Learned estimates of DFT results for materials that may not exist (not simulated directly).

Crystal, Functional, Remark, Formation energy [eV/atom]
a-Sn0.62W0.22Ge0.16O2.22, ML-r²SCAN+rVV10, a learned potential made the glass, -1.82